Estimated by a model fitted to DFT

crystal; system; functional; remark; (0/-1) defect level above the top of the valence band [eV]
m-hafnium oxide; Ba_{Hf}–Crᵢ pair; estimated HSE06; shallow levels aren't counted; 3.35